formula  symmetry  functional  longitudinal wave velocity [km/s]
BaCo2Si2O7  P1  ML-r2SCAN+U  5.16
Bi-Ni-Rh compound BiNi4Rh  Cmmm  ML-r2SCAN  4.71